Q: What does ML-r²SCAN give for monoclinic Li2CaF4 in P2_1/c?
A: The effective mass of holes is 11.4 mₑ.

Task: estimate the ML-r2SCAN+rVV10 result for 1L-MoSi2N4 supported on WSi2 (110).
Answer: ideal work of separation (unrelaxed) 0.39 J m⁻²

Task: estimate the ML-r2SCAN with HSE06's shift result for amorphous (SiO2)0.889(In2O3)0.111 (remark: a learned potential made the glass; this method failed a lab check).
Answer: estimated E_Tauc 4.71 eV

Task: estimate the ML-r2SCAN+rVV10 with HSE06 band edges result for Pd on S's site in Al2TeS2 in P21/c (remark: further charges may be stable).
Answer: (0/1-) charge transition level above the VBM 1.75 eV